Crystal & Symmetry & System & Method & Remark & Result \\
\hline
Cu3 K1 Te2 & C2/m, No. 12 & interstitial H atom & ML-r2SCAN with HSE06 band edges & further charges may be stable & acceptor level (1-/0) above E$_v$ 0.27 eV \\
Cd1 Li12 N10 Ti1 W2(001) & P$\bar{1}$, No. 2 & from the bulk band edges & ML-r2SCAN & - & ionization potential (IP) 4.12 eV \\
amorphous Ti86Hf14 oxide & - & - & ML-r2SCAN+rVV10 & a learned potential made the glass & mass density (ρ) 4.80 g cm⁻³ \\
Mo1 Si4 Ti1(20$\bar{1}$) & C2/m, No. 12 & - & ML-r2SCAN & - & workfunction 4.62 eV \\
As4 Ca3 Hf2 Zn2 & P$\bar{3}$m1, No. 164 & - & ML-r2SCAN & - & B$_0$ 67 GPa \\
Cu$_3$Hf electrode on SiO$_2$ & - & - & ML-r2SCAN & a learned potential made the glass & work of separation W$_{sep}$ without relaxation 0.96 J m⁻² \\
non-crystalline (In$_2$O$_3$)$_{0.316}$(SnO$_2$)$_{0.342}$(GeO$_2$)$_{0.342}$ & - & - & ML-r2SCAN with HSE06's shift & a learned potential made the glass; this method failed a lab check & estimated Tauc-plot optical bandgap 2.44 eV \\
Fr2 Ni3 S4 & Fmmm, No. 69 & - & ML-r2SCAN+rVV10 & - & formation enthalpy -0.87 eV per atom \\
H (hydrogen) & Fd$\bar{3}$m, No. 227 & - & ML-r2SCAN & - & ε$_∞$ 3.38 \\
Ag3 As1 Br3 F17 In12 & R3, No. 146 & - & ML-r2SCAN+rVV10 & - & formation enthalpy -1.85 eV per atom \\
Cu2 O3 Zn2(010) & Pc, No. 7 & - & ML-RPBE & - & ΔE_COOH* (RPBE) -0.30 eV \\
hexagonal NbN(10$\bar{1}$0) contact on orthorhombic Ta$_3$N$_5$(001) & - & - & ML-r2SCAN+rVV10 with HSE06 band edges & this method failed a lab check & Φ$_{Bn}$ 1.10 eV \\
P32 Si8 Sn7 Ti1 Zn16(100) & P$\bar{4}$, No. 81 & - & ML-r2SCAN & - & surface energy γ 0.98 J m⁻² \\
Al2 O6 Te1(110) & Pmma, No. 51 & from the bulk band edges & ML-r2SCAN+U & - & ionization potential (IP) 8.60 eV \\
2L-FeS & - & - & ML-r2SCAN+rVV10 & this method failed a lab check & work of adhesion (W$_{ad}$) 0.329 J m⁻² \\
ordered Cs$_{0.5}$Rb$_{0.5}$SrAs & P4mm, No. 99 & - & ML-r2SCAN & - & high-frequency dielectric constant ε$_∞$ (r2SCAN) 5.34 \\